Machine-learning estimates, not calculations

[ML-estimated r²SCAN+rVV10] R-3m PdCoO2(0001) on Pnnm PtGe2(010): work of separation (WoS) = 3.8 J m⁻²
[ML-estimated r²SCAN+rVV10] I4/mmm Ca4As2O(001) on R-3m YOF(0001): work of separation (WoS) = 0.5 J m⁻²